Estimates, from a fitted model

For each compound: ML-estimated band gap [electron-volts]; ML-estimated thermal conductivity k [W/(m K)]; ML-estimated melting point [K]; ML-estimated formation enthalpy [eV/at.]
SnSiAs₂: 0.57 10 940 -0.10
LaTlTe₂: 1.26 0.9 1400 -1.3
KSb₃As₂S₁₀: 1.90 0.9 740 -0.37
ZnCsCl₃: 6.40 0.61 630 -1.9
Tl3NbS4: 2.19 0.45 930 -0.68
LiGeSb: 0.53 3.0 800 -0.27
Cs2AgBiBr5.9I0.1: 2.16 0.34 820 -1.3
Co3S3.8Se0.2: 0.44 6.4 1400 -0.53
Ag₃SBr₀.₄I₀.₆: 1.01 0.24 930 -0.21
Sr₀.₀₅Ba₀.₉₅ZrN₂: 1.94 3.7 2000 -1.5
SmPTe: 0.66 1.6 1700 -1.3
Au₃PS₃: 2.28 0.69 780 -0.15
LiSb(SO4)2: 4.78 1.7 750 -1.7
Na₀.₄₆₄Li₀.₆₉₆In₁.₁₈Sb₀.₆₆O₄: 3.73 3.4 1600 -1.9
Pb₀.₈₇Ag₀.₁₃Se: 0.38 0.51 1100 -0.45
Er₂RbSbS₇: 2.16 0.8 1200 -1.4
Cd₃MgSe₄: 2.28 3.2 1400 -0.9
BeSiP2: 2.02 65 2000 -0.50
Ta₁.₈Mn₃V₀.₂O₈: 2.89 2.5 1700 -2.6
Sn₂SbS₀.₄O₁.₆I₃: 1.70 0.58 700 -0.8
Ge₀.₃₄Te₀.₂Se₀.₈Pb₀.₆₆: 0.50 0.46 980 -0.41
Pr₂Na₃CsTe₅: 1.72 0.68 1300 -1.4
Ni₀.₈Fe₀.₂S: 0.35 6.5 1300 -0.50
Ag₂CoMn₂O₆: 1.26 1.7 1200 -1.3